Estimates for ideal, clean interfaces

{"formula": "Ba(110)/MgWO₄(1̄11) interface", "xc": "estimated r2SCAN+rVV10", "remark": "this method failed a lab check: a work of adhesion's change between two substrates", "interface separation energy [J m-2]": 1.3}
{"formula": "cubic ScPt₃(111)/rhombohedral MoS₂(0001) interface", "xc": "estimated r2SCAN+rVV10", "remark": "this method failed a lab check: work of separation", "work of separation per unit area [J m-2]": 1.3}
{"formula": "cubic TiW(100) [bcc (100)]/cubic Si(100) interface", "xc": "estimated r2SCAN+rVV10", "remark": "this method failed a lab check: work of separation", "work of separation per unit area [J m-2]": 3.8}
{"formula": "hexagonal Zr₅Al₃C(0001)/4H-CdBr₂(0001) interface", "xc": "estimated r2SCAN+rVV10", "remark": "this method failed a lab check: work of separation", "work of separation per unit area [J m-2]": 1}
{"formula": "orthorhombic Ni₂Ge(100)/tetragonal Hf₃Te₂(001) interface", "xc": "estimated r2SCAN+rVV10", "work of separation per unit area [J m-2]": 1}
{"formula": "P4/mmm CoPt(101) on Pnnm NiSb2(010)", "xc": "estimated r2SCAN+rVV10", "work of separation per unit area [J m-2]": 2}
{"formula": "hexagonal TaS₂(0001)/hexagonal AuSn(101̄0) interface", "xc": "estimated r2SCAN+rVV10", "work of separation per unit area [J m-2]": 0.9}
{"formula": "orthorhombic HfSi₂(001)/rhombohedral BaTiF₆(112̄0) interface", "xc": "estimated r2SCAN+rVV10", "remark": "this method failed a lab check: work of separation", "work of separation per unit area [J m-2]": 0.6}
{"formula": "La(111)/Al-terminated LiAlO₂(101) interface", "xc": "estimated r2SCAN+rVV10", "remark": "this method failed a lab check: a work of adhesion's change between two substrates", "interface separation energy [J m-2]": 2.2}
{"formula": "fcc Au(111)/kagome CoSn(101̄0) interface", "xc": "estimated r2SCAN+rVV10", "work of separation per unit area [J m-2]": 2.6}
{"formula": "fcc Ag(111)/orthorhombic CrB(021) interface", "xc": "estimated r2SCAN+rVV10", "work of separation per unit area [J m-2]": 2.8}
{"formula": "foordite SnNb₂O₆(001)/tetragonal MnF₂(101) interface", "xc": "estimated r2SCAN+rVV10", "work of separation per unit area [J m-2]": 1}
{"formula": "hexagonal Nb₂AlC(0001)/trigonal CaMg₂Bi₂(0001) interface", "xc": "estimated r2SCAN+rVV10", "remark": "this method failed a lab check: work of separation", "work of separation per unit area [J m-2]": 2.2}
{"formula": "α-V₂C(010)/cubic TiRu(100) interface", "xc": "estimated r2SCAN+rVV10", "work of separation per unit area [J m-2]": 4.7}
{"formula": "rock-salt NaI(100)/grossite CaAl₄O₇(100) interface", "xc": "estimated r2SCAN+rVV10", "work of separation per unit area [J m-2]": 0.6}
{"formula": "orthorhombic BaZnF₄(010)/monoclinic AlWO₄(201̄) interface", "xc": "estimated r2SCAN+rVV10", "work of separation per unit area [J m-2]": 0.5}
{"formula": "hexagonal Co(101̄1)/chalcopyrite CuBS₂(103) interface", "xc": "estimated r2SCAN+rVV10", "remark": "this method failed a lab check: work of separation", "work of separation per unit area [J m-2]": 1.9}
{"formula": "P21/c Sr2B2O5(100) on I41/amd CaCrO4(110)", "xc": "estimated r2SCAN+rVV10", "work of separation per unit area [J m-2]": 0.7}
{"formula": "body-centered tetragonal In(001)/hexagonal CuS(0001) interface", "xc": "estimated r2SCAN+rVV10", "work of separation per unit area [J m-2]": 1.1}
{"formula": "cubic CoSi(110)/monoclinic Sr₂B₂O₅(001) interface", "xc": "estimated r2SCAN+rVV10", "remark": "this method failed a lab check: work of separation", "work of separation per unit area [J m-2]": 0.8}
{"formula": "hexagonal Zr₅Al₃C(101̄0)/cubic LaRh₂(100) interface", "xc": "estimated r2SCAN+rVV10", "work of separation per unit area [J m-2]": 3.7}
{"formula": "B2 TiTc(111)/cubic MgPd(110) interface", "xc": "estimated r2SCAN+rVV10", "work of separation per unit area [J m-2]": 2.8}
{"formula": "rock-salt HoS(100)/orthorhombic CsO(011) interface", "xc": "estimated r2SCAN+rVV10", "remark": "this method failed a lab check: work of separation", "work of separation per unit area [J m-2]": 0.5}
{"formula": "hexagonal WB₂(0001)/L12 VRh₃(111) interface", "xc": "estimated r2SCAN+rVV10", "work of separation per unit area [J m-2]": 5.7}
{"formula": "antiperovskite Ti₃InN(100)/fcc Pd(100) interface", "xc": "estimated r2SCAN+rVV10", "work of separation per unit area [J m-2]": 4.4}
{"formula": "Fm-3m CaS(100) on P21/c ZrO2(111)", "xc": "estimated r2SCAN+rVV10", "work of separation per unit area [J m-2]": 0.8}
{"formula": "orthorhombic NiSi(011)/orthorhombic Ta₅B₆(010) interface", "xc": "estimated r2SCAN+rVV10", "work of separation per unit area [J m-2]": 3.8}
{"formula": "orthorhombic BaAu₂P₄(001)/α-CdP₂(100) interface", "xc": "estimated r2SCAN+rVV10", "work of separation per unit area [J m-2]": 1}
{"formula": "hexagonal MoC(112̄0)/bcc Mo(110) interface", "xc": "estimated r2SCAN+rVV10", "work of separation per unit area [J m-2]": 5.2}
{"formula": "P-6m2 ZrTe(11-20) on R-3 BaSnF6(11-20)", "xc": "estimated r2SCAN+rVV10", "remark": "this method failed a lab check: work of separation", "work of separation per unit area [J m-2]": 1.1}
{"formula": "Pd(111)/corundum-type In₂O₃(0001) interface", "xc": "estimated r2SCAN+rVV10", "remark": "this method failed a lab check: a work of adhesion's change between two substrates", "interface separation energy [J m-2]": 1.4}
{"formula": "bcc Ra(110)/bcc W(110) interface", "xc": "estimated r2SCAN+rVV10", "work of separation per unit area [J m-2]": 1.9}